Note: every value here is a machine-learned estimate of the named method's result; none was calculated or measured. Some random noise has been added.

Turning to substitutional As on the Hf site and a single Sc interstitial in adjacent positions in the hafnon, HfSiO4 lattice (remark: all defects neutral), the estimated HSE06 pair binding energy amounts to about 4.5 eV.
For a single In atom replacing Cu next to the O monovacancy in Cu2O (remark: all defects neutral), the estimated HSE06 binding energy is 1.35 eV.
According to estimated HSE06, the neutral complex binding energy for the Hf_i defect paired with the Cl_O substitutional defect at nearest-neighbour distance in Cu2O (Pn-3m) equals 0.4 eV.
Within the estimated HSE06 approximation, the pair dissociation energy (energy needed to split the neutral pair into isolated neutral defects) for the V_Mo defect directly beside Al substituting for Mo in bulk 2H-MoS2 takes the value about 0.42 eV.
Checked the estimated HSE06 pair binding strength (energy by which the neutral pair lies below its separate neutral constituents) for one Pt atom in place of a host Cd atom paired with Sb at a site normally held by Te at nearest-neighbour distance in CdTe and got about 1.7 eV.
Note that the estimated HSE06 pair dissociation energy (energy needed to split the neutral pair into isolated neutral defects) for the Zn-on-C substitution and one H atom in an interstitial position in adjacent positions in the diamond lattice is 4.40 eV.
Using estimated HSE06, we find that the binding energy for one F atom in an interstitial position adjacent to a single Na atom replacing Ga in zinc-blende GaSb (remark: all defects neutral) is 1.1 eV.
Within the estimated HSE06 approximation, the binding energy (energy released when two neutral defects form a neutral pair) for C substituting for O and an extra Pd atom between lattice sites in adjacent positions in the quartz-type GeO2 lattice takes the value about 4.4 eV.
When a complex of B substituting for Ga and a vacancy on the O sublattice at nearest-neighbour separation in InGaZnO4 is treated with estimated HSE06, the pair binding energy (neutral charge states, negative if unbound) is about 0.81 eV.
With estimated HSE06, the pair stabilization energy (energy saved by combining two neutral defects into a neutral complex) for the Li interstitial with F occupying one O site as its nearest neighbour in Sc2O3 is 0.2 eV.
Estimated HSE06 puts the defect binding energy (pair and separate parts all uncharged, positive means bound) for a vacancy left by a missing Mo atom next to C at a site normally held by Mo in monolayer MoS2 at 1.5 eV.
Method: estimated HSE06; property: pairwise binding energy; structure: the first-neighbour pair formed by Hf at an interstitial site and P on the O sublattice in rutile TiO2 (remark: all defects neutral); value: 0.85 eV.
The binding energy (drop in energy from two distant neutral defects to one neutral pair) for the 1NN complex of Be at a site normally held by Ge with an extra Zr atom between lattice sites in rutile GeO2, according to estimated HSE06, is about 8.63 eV.
Entry for the nearest-neighbour configuration of vanadium at an interstitial site and Ge occupying one Si site in hafnon, HfSiO4: estimated HSE06 pair binding strength (energy by which the neutral pair lies below its separate neutral constituents) = about 0.7 eV.
With exchange and correlation described by estimated HSE06, the association energy (energy released on pairing, with all species neutral) for an extra Mn atom between lattice sites directly beside the Au interstitial in Si2N2O (Cmc21) is 3.0 eV.
